As14Al51Se35 glass by ML-r2SCAN+rVV10 (remark: a learned potential made the glass) → Young's modulus E 53 GPa
O51Bi49 glass (2.180 g/cm3) by ML-r2SCAN+rVV10 (remark: a learned potential made the glass) → Young's modulus E 48 GPa